ScMgAg2 (P4/mmm, no. 123); ML-r²SCAN; permittivity at 633 nm (ε1) -5.6
TiCr (Fd-3m, no. 227); ML-r²SCAN; permittivity at 633 nm (ε1) 3.5
Y2Rh4CuP3 (P-4m2, no. 115); ML-r²SCAN; permittivity at 633 nm (ε1) 1.1
Sr3Ni3P3Pt8 (P6/mmm, no. 191); ML-r²SCAN; permittivity at 633 nm (ε1) -3.3